Learned estimates of DFT results for possibly hypothetical materials (not calculations).

Within ML-DFT (r2SCAN), Cr3AlC (space group Cmcm) is found to have a vibrational Helmholtz energy A<sub>vib</sub> at 200 K of 50.0 meV/atom.
Within ML-DFT (r2SCAN), Ru<sub>2</sub>InSn (space group Fm-3m) is found to have a vibrational Helmholtz energy A<sub>vib</sub> at 200 K of 4.7 meV/atom.
Cs<sub>2</sub>SnTi<sub>3</sub>O<sub>9</sub> (space group P6<sub>3</sub>/m) was studied in ML-DFT (r2SCAN), where its vibrational Helmholtz energy A<sub>vib</sub> at 200 K equals 48.2 meV/atom.
ZrCr<sub>2</sub> (space group Fd-3m) was studied in ML-DFT (r2SCAN), where its vibrational Helmholtz energy A<sub>vib</sub> at 200 K equals 16.2 meV/atom.
Within ML-r2SCAN+rVV10, YScAg<sub>4</sub>B<sub>2</sub>S<sub>8</sub> (space group P-1) is found to have a vibrational Helmholtz energy A<sub>vib</sub> at 200 K of 18.7 meV/atom.
Within ML-DFT (r2SCAN), K<sub>4</sub>Ca<sub>6</sub>Hf<sub>3</sub>ReO<sub>17</sub> (space group Pnma) is found to have a vibrational Helmholtz energy A<sub>vib</sub> at 200 K of 43.3 meV/atom.
Within ML-DFT (r2SCAN), BaCu<sub>2</sub> (space group P6/mmm) is found to have a vibrational Helmholtz energy A<sub>vib</sub> at 200 K of -17.9 meV/atom.
Within ML-DFT (r2SCAN), LiY<sub>7</sub>Al<sub>9</sub>Sn (space group I222) is found to have a vibrational Helmholtz energy A<sub>vib</sub> at 200 K of 14.7 meV/atom.
Within ML-r2SCAN+U, SmNbGaReO<sub>6</sub> (space group P1) is found to have a vibrational Helmholtz energy A<sub>vib</sub> at 200 K of 52.1 meV/atom.
BaSrMgAsSb (space group Cmc2<sub>1</sub>) was studied in ML-r2SCAN+rVV10, where its vibrational Helmholtz energy A<sub>vib</sub> at 200 K equals -8.5 meV/atom.
Na<sub>5</sub>FeF<sub>8</sub> (space group Cmmm) was studied in ML-r2SCAN+U, where its vibrational Helmholtz energy A<sub>vib</sub> at 200 K equals 30.6 meV/atom.
Ca<sub>2</sub>CuF<sub>6</sub> (space group Cmce) was studied in ML-DFT (r2SCAN), where its vibrational Helmholtz energy A<sub>vib</sub> at 200 K equals 36.2 meV/atom.